Properties predicted by machine learning for real and hypothetical materials (not calculations):

| Crystal | Space group | Functional | Estimated Eg [eV] |
|---|---|---|---|
| BiInAl2S6 | C2/c | ML-DFT-HSE06 | 2.29 |
| Y2ZrGeTe6 | P2, monoclinic | ML-DFT-HSE06 | 0.89 |
| MnGa4As (manganese gallium arsenide) | P4/mmm, tetragonal | ML-DFT-HSE06 | 0.00 |
| BaSiV2O8 | C2/c | ML-DFT-HSE06 | 4.61 |